Estimated by a model fitted to DFT

We ran ML-estimated r2SCAN+rVV10 on B2 ThTe(111) on cubic Na2Se(111) (remark: this method failed a lab check: work of separation) and found that its work of separation is 0.6 J/m^2.
We ran ML-estimated r2SCAN+rVV10 on P63/mmc CrSb(10-10) on Fm-3m Pt(100) and found that its work of separation is 3.4 J/m^2.
When bct In(001) on trigonal GeO2(01-11) is calculated with ML-estimated r2SCAN+rVV10 (remark: this method failed a lab check: work of separation), the work of separation is 1.9 J/m^2.
When hexagonal YCuO2(10-10) on wolframite-type ZnWO4(010) is calculated with ML-estimated r2SCAN+rVV10, the work of separation is 0.8 J/m^2.
When cubic LuRh2(100) on tetragonal Cr5B3(001) is calculated with ML-estimated r2SCAN+rVV10, the work of separation is 4.7 J/m^2.
When TiSi2(010) (Cmcm) on orthorhombic ScAlN2(110) [wurtzite (10-10)] is calculated with ML-estimated r2SCAN+rVV10 (remark: this method failed a lab check: work of separation), the work of separation is 2.1 J/m^2.
When Pm-3m LuMg(100) on R-3 BaSnF6(01-12) is calculated with ML-estimated r2SCAN+rVV10 (remark: this method failed a lab check: work of separation), the work of separation is 3.9 J/m^2.
When rhombohedral Bi2Te2Se(0001) on trigonal Ge2As2Te5(0001) is calculated with ML-estimated r2SCAN+rVV10, the work of separation is 0.3 J/m^2.